Q: What does ML-r²SCAN+rVV10 give for tetragonal Sr2LiSn10Os2Pd in P-42m?
A: The E_f is -0.25 eV atom⁻¹.

Task: estimate the ML-r2SCAN result for LaMgAlCuAg in R3.
Answer: E_f -0.26 eV atom⁻¹

Q: What does ML-r²SCAN+rVV10 give for cubic CsNpS3 in Pm-3m?
A: The E_f is -1.57 eV atom⁻¹.

Task: estimate the ML-r2SCAN result for triclinic Cd3Zn7Al4Se15 in P1.
Answer: E_f -0.85 eV atom⁻¹

Q: What does ML-r²SCANh give for La2S6O21 in P-1?
A: The E_f is -1.90 eV atom⁻¹.

Task: estimate the ML-r2SCAN result for tetragonal CaLaSc24Ag10Rh3 in I4mm.
Answer: E_f -0.29 eV atom⁻¹

Task: estimate the ML-r2SCAN result for monoclinic Sc2Pd2Ga3Sn in Cm.
Answer: E_f -0.75 eV atom⁻¹

Q: What does ML-r2SCAN give for AlRu2Nb in P4/mmm?
A: The E_f is -0.65 eV atom⁻¹.

Task: estimate the ML-r2SCAN result for V2Mn3Fe in R-3m.
Answer: E_f 0.00 eV atom⁻¹

Q: What does ML-optB86b-vdW give for rhombohedral Ca5Zr2Zn4Ga9 in R-3m?
A: The E_f is -0.46 eV atom⁻¹.

Task: estimate the ML-r2SCAN result for La4Eu8Co6Ag15 in I-4.
Answer: E_f -0.14 eV atom⁻¹

Task: estimate the ML-r2SCAN result for orthorhombic CaZn2 in Imma.
Answer: E_f -0.32 eV atom⁻¹